1L MoS$_2$ contacted by Co(0001) was studied in ML-r2SCAN+rVV10, where its unrelaxed work of separation equals 1.32 J/m².
Within ML-r2SCAN+rVV10, 1L HfSe$_2$ contacted by IrTe$_2$ is found to have a unrelaxed work of separation of 0.28 J/m².
monolayer PdSe2 on Cu3Au(111) was studied in ML-r2SCAN+rVV10, where its unrelaxed work of separation equals 1.46 J/m².
Within ML-r2SCAN+rVV10, 1L BiOI contacted by NbS$_2$ is found to have a unrelaxed work of separation of 0.25 J/m².
Within ML-r2SCAN+rVV10, 1L GeS contacted by RhTe$_2$ is found to have a unrelaxed work of separation of 0.35 J/m².
Within ML-r2SCAN+rVV10, monolayer Sb2Te3 on Ca2N is found to have a unrelaxed work of separation of 2.02 J/m².
1L GaS contacted by Ru(11$\bar{2}$0) was studied in ML-r2SCAN+rVV10, where its unrelaxed work of separation equals 1.66 J/m².
1L InSe contacted by Cu(111) was studied in ML-r2SCAN+rVV10, where its unrelaxed work of separation equals 0.76 J/m².
1L GeS contacted by NbN(100) was studied in ML-r2SCAN+rVV10, where its unrelaxed work of separation equals 1.68 J/m².
1L α-In$_2$Se$_3$ (tetrahedral In down) contacted by VS$_2$ was studied in ML-r2SCAN+rVV10, where its unrelaxed work of separation equals 0.25 J/m².
Within ML-r2SCAN+rVV10, 1L GaS contacted by Pt(111) is found to have a unrelaxed work of separation of 0.82 J/m².
monolayer BiOBr on Rh(100) was studied in ML-r2SCAN+rVV10, where its unrelaxed work of separation equals 0.76 J/m².
monolayer Bi2Te3 on VTe2 was studied in ML-r2SCAN+rVV10, where its unrelaxed work of separation equals 0.26 J/m².
Within ML-r2SCAN+rVV10, monolayer Bi2Se3 on ZrSiSe is found to have a unrelaxed work of separation of 0.29 J/m².
1L MoSSe (S side down) contacted by CoSi$_2$(110) was studied in ML-r2SCAN+rVV10, where its unrelaxed work of separation equals 0.80 J/m².
Within ML-r2SCAN+rVV10, 1L ZrS$_3$ contacted by Pb(110) is found to have a unrelaxed work of separation of 0.41 J/m².